Learned estimates of DFT results for possibly hypothetical materials (not simulated directly).

1. In0.0625Al0.6875Ga0.25Sb/Al0.625Ga0.375As0.0625Sb0.9375 heterojunction grown on ZnS0.3125Te0.6875(001): ML-HSE06 + spin-orbit coupling (remark: this method failed a lab check) conduction band offset Ec(Al0.625Ga0.375As0.0625Sb0.9375) − Ec(In0.0625Al0.6875Ga0.25Sb) 0.03 eV
2. Ge/Cd0.25Mg0.75S0.9375Te0.0625 on Ge(001): ML-HSE06 + spin-orbit coupling (remark: this method failed a lab check) conduction band offset Ec(Cd0.25Mg0.75S0.9375Te0.0625) − Ec(Ge) 0.16 eV
3. Al0.5Ga0.5As/AlAs0.6875P0.3125 on AlAs0.5625P0.4375(001): ML-HSE06 + spin-orbit coupling (remark: this method failed a lab check) conduction band offset Ec(AlAs0.6875P0.3125) − Ec(Al0.5Ga0.5As) -0.36 eV
4. ZnSe/GaP heterojunction grown on InP(110): ML-HSE06 + spin-orbit coupling (remark: this method failed a lab check) conduction band offset Ec(GaP) − Ec(ZnSe) -0.12 eV
5. In0.5625Al0.4375As/In0.6875Ga0.3125P on GaAs(001): ML-HSE06 + spin-orbit coupling (remark: this method failed a lab check) conduction band offset Ec(In0.6875Ga0.3125P) − Ec(In0.5625Al0.4375As) -0.06 eV
6. GaAs0.875P0.125/Al0.4375Ga0.5625As on InP(110): ML-HSE06 + spin-orbit coupling (remark: this method failed a lab check) conduction band offset Ec(Al0.4375Ga0.5625As) − Ec(GaAs0.875P0.125) 0.39 eV
7. InxGa1−xAs (x = 0.6875)/In0.4375Ga0.5625As0.0625Sb0.9375 heterojunction grown on Hg0.3125Cd0.6875Se(110): ML-HSE06 + spin-orbit coupling (remark: this method failed a lab check) conduction band offset Ec(In0.4375Ga0.5625As0.0625Sb0.9375) − Ec(In0.6875Ga0.3125As) 0.87 eV
8. In0.5Ga0.5P/Si0.09375Ge0.90625 on Cd0.3125Mg0.6875S(110): ML-HSE06 + spin-orbit coupling (remark: this method failed a lab check) conduction band offset Ec(Si0.09375Ge0.90625) − Ec(In0.5Ga0.5P) -0.22 eV
9. In0.5Al0.375Ga0.125As/In0.6875Al0.3125As0.5625P0.4375 heterojunction grown on In0.475Al0.525As(001): ML-HSE06 + spin-orbit coupling (remark: this method failed a lab check) conduction band offset Ec(In0.6875Al0.3125As0.5625P0.4375) − Ec(In0.5Al0.375Ga0.125As) 0.09 eV
10. AlxGa1−xSb (x = 0.5625)/AlAs1−xSbx (x = 0.75) heterojunction grown on GaSb(001): ML-HSE06 + spin-orbit coupling (remark: this method failed a lab check) conduction band offset Ec(AlAs0.25Sb0.75) − Ec(Al0.5625Ga0.4375Sb) -0.15 eV
11. In0.6875Al0.3125As0.6875P0.3125/Ge heterojunction grown on GaAs(001): ML-HSE06 + spin-orbit coupling (remark: this method failed a lab check) conduction band offset Ec(Ge) − Ec(In0.6875Al0.3125As0.6875P0.3125) -0.01 eV
12. In0.75Ga0.25As0.8125Sb0.1875/AlxGa1−xSb (x = 0.4375) heterojunction grown on GaSb(001): ML-HSE06 + spin-orbit coupling (remark: this method failed a lab check) conduction band offset Ec(Al0.4375Ga0.5625Sb) − Ec(In0.75Ga0.25As0.8125Sb0.1875) 1.22 eV
13. In0.3125Ga0.6875As0.3125Sb0.6875/ZnS1−xTex (x = 0.5625) heterojunction grown on GaAs(001): ML-HSE06 + spin-orbit coupling (remark: this method failed a lab check) conduction band offset Ec(ZnS0.4375Te0.5625) − Ec(In0.3125Ga0.6875As0.3125Sb0.6875) 0.50 eV
14. In0.3125Ga0.6875As0.75Sb0.25/In0.5Al0.5As0.0625P0.9375 heterojunction grown on InP(001): ML-HSE06 + spin-orbit coupling (remark: this method failed a lab check) conduction band offset Ec(In0.5Al0.5As0.0625P0.9375) − Ec(In0.3125Ga0.6875As0.75Sb0.25) 0.50 eV
15. In0.375Ga0.625As/GaAs on Zn0.625Cd0.375Se(001): ML-HSE06 + spin-orbit coupling (remark: this method failed a lab check) conduction band offset Ec(GaAs) − Ec(In0.375Ga0.625As) 0.25 eV
16. InxGa1−xP (x = 0.5)/Si1−xGex (x = 0.875) heterojunction grown on GaAs(001): ML-HSE06 + spin-orbit coupling (remark: this method failed a lab check) conduction band offset Ec(Si0.125Ge0.875) − Ec(In0.5Ga0.5P) -0.17 eV